These calculated values have been blurred a little, so none is exact.

We consider B in place of Ge or Si at the interface of Si0.5Ge0.5 on Si(111) (0.65×10¹⁴ per cm²) (remark: the alloy is an ordered stand-in), for which the approximate DFT (r2SCAN) segregation energy (from the interior of Si0.5Ge0.5) is 0.0 eV.
For reference, the approximate hybrid DFT (HSE06) segregation energy (from the interior of In0.25Ga0.75N) for interstitial Cu at the In0.25Ga0.75N/GaN(0001) interface (areal density 2.85 × 10¹⁴ cm⁻²) is 0.1 eV.
Our approximate hybrid DFT (HSE06) estimate of the segregation energy (from the interior of Si) for Mg_Ge or Mg_Si at the Si0.75Ge0.25/Si(001) interface (areal density 1.69 × 10¹⁴ cm⁻²) (remark: the alloy is an ordered stand-in) is about -0.3 eV.
The short answer is that the approximate hybrid DFT (HSE06) segregation energy (from the interior of Si0.5Ge0.5) for Se_Ge or Se_Si at the Si0.5Ge0.5/Si(110) interface (areal density 1.19 × 10¹⁴ cm⁻²) (remark: the alloy is an ordered stand-in) is 0.1 eV.
For the segregation energy (from the interior of Al0.25Ga0.75N) of In replacing Al or Ga at the interface of Al0.25Ga0.75N grown on GaN(0001) (areal density 2.85 × 10¹⁴ cm⁻²), approximate hybrid DFT (HSE06) yields about 0.0 eV.
The short answer is that the approximate hybrid DFT (HSE06) segregation energy (from the interior of In0.5Ga0.5P) for Be in place of Al, Ga or In at the interface of In0.5Al0.5P on In0.5Ga0.5P(001) (1.55×10¹⁴ per cm²) is 0.1 eV.
For Sb_Ge or Sb_Si at the Si0.5Ge0.5/Si(001) interface (areal density 1.69 × 10¹⁴ cm⁻²) (remark: the alloy is an ordered stand-in), approximate hybrid DFT (HSE06) gives the segregation energy (from the interior of Si) as 0.04 eV.
The approximate hybrid DFT (HSE06) data give the segregation energy (from the interior of Si) for Zn in place of Ge or Si at the interface of Si0.5Ge0.5 on Si(111) (1.95×10¹⁴ per cm²) (remark: the alloy is an ordered stand-in) as -0.47 eV.
With the approximate hybrid DFT (HSE06) functional, the segregation energy (from the interior of In0.5Ga0.5P) for Sc_Al, Sc_Ga or Sc_In at the In0.5Al0.5P/In0.5Ga0.5P(001) interface (areal density 1.55 × 10¹⁴ cm⁻²) works out to -0.03 eV.
Result for the In0.5Al0.5P/In0.5Ga0.5P(001) heterostructure with an interfacial P atom replaced by Bi (areal density 1.55 × 10¹⁴ cm⁻²), approximate DFT (r2SCAN) level, segregation energy (from the interior of In0.5Ga0.5P): about -0.12 eV.
Approximate DFT (r2SCAN) segregation energy (from the interior of Si0.75Ge0.25) for the Si-on-Si0.75Ge0.25(001) heterojunction with Al incorporated on an interfacial Ge or Si lattice site (areal density 1.66 × 10¹⁴ cm⁻²) (remark: the alloy is an ordered stand-in): 0.0 eV.
Approximate hybrid DFT (HSE06) puts the segregation energy (from the interior of Si) for Ga_Ge or Ga_Si at the Si0.75Ge0.25/Si(001) interface (areal density 1.69 × 10¹⁴ cm⁻²) (remark: the alloy is an ordered stand-in) at about -0.2 eV.
If approximate hybrid DFT (HSE06) is used for Cu in an interfacial interstitial site of the GaP/Si(001) heterostructure (areal density 1.69 × 10¹⁴ cm⁻²), the resulting segregation energy (from the interior of GaP) is about -0.7 eV.
Next is Zn replacing Al or Ga at the interface of Al0.25Ga0.75N grown on GaN(0001) (areal density 2.85 × 10¹⁴ cm⁻²), where approximate DFT (r2SCAN) puts the segregation energy (from the interior of Al0.25Ga0.75N) at about -0.06 eV.
The segregation energy (from the interior of Si0.75Ge0.25) for the Si-on-Si0.75Ge0.25(001) heterojunction with As incorporated on an interfacial Ge or Si lattice site (areal density 1.66 × 10¹⁴ cm⁻²) (remark: the alloy is an ordered stand-in), according to approximate hybrid DFT (HSE06), is 0.03 eV.
Note that the approximate DFT (r2SCAN) segregation energy (from the interior of In0.5Ga0.5P) for Bi replacing As or P at the interface of In0.5Ga0.5P grown on GaAs(001) (areal density 1.56 × 10¹⁴ cm⁻²) is about -0.12 eV.
Evaluating the segregation energy (from the interior of Si0.25Ge0.75) for Ga_Ge or Ga_Si at the Ge/Si0.25Ge0.75(001) heterointerface (areal density 1.59 × 10¹⁴ cm⁻²) (remark: the alloy is an ordered stand-in) with approximate hybrid DFT (HSE06) gives about -0.09 eV.
Property: segregation energy (from the interior of Ge); system: B in place of Ge or Si at the interface of Ge on Si(110) (1.59×10¹⁴ per cm²); approximate hybrid DFT (HSE06) value: 0.2 eV.
